# A fitted model's guesses for known or invented materials (not simulated directly)

compound; space group; system; theory; remark; result
Zr2TaSi2; P4/mbm; (201) surface; ML-BEEF-vdW, on RPBE's structures; -; adsorption energy of H by BEEF-vdW -1.18 eV
rhombohedral Ba3 Sn2; No. 148; -; ML-r2SCAN; -; shear modulus 12.8 GPa
tetragonal Au1 Cd2 Mg1; No. 139; -; ML-r2SCAN; -; bulk modulus 75 GPa
orthorhombic O1 Zn1 Zr3 (130); No. 63; -; an ML model of the study of adsorption in HSE06 (starting from r²SCAN's structures); -; adsorption energy of H by HSE06 -1.28 eV
triclinic C₉H₉Cl₂NO; No. 2; -; ML-r²SCAN+rVV10; -; mean electron mass 5.7 electron masses
orthorhombic Ge8 Nb11 (101); No. 62; -; ML-RPBE; -; adsorption energy of S by RPBE -2.62 eV
a-Hf₀.₉Zn₀.₁O₁.₆₃N₀.₁₈ on monolayer WS₂; -; -; ML-r²SCAN with hybrid band edges; "a learned potential made the glass; this method failed a lab check"; electron barrier 1.86 eV
rhombohedral Ca2 F11 Ga1 Hg1 Mg1; No. 146; -; ML-r²SCAN+rVV10; -; shear modulus 26.8 GPa
rhombohedral C1 Y3; No. 166; -; ML-r2SCAN; -; shear modulus 29.1 GPa
ZrNi on AlGaAs2(110); -; -; ML-r²SCAN with HSE06 band edges; this method failed a lab check; electron barrier 0.73 eV
tetragonal B2 Co5 Ti2 Zn1; No. 127; -; ML-r2SCAN; -; energy of formation -0.42 eV per atom
hexagonal Nb3 O42 Sr3 V11 Y7; No. 174; -; ML-r²SCAN+U; -; bulk modulus 170 GPa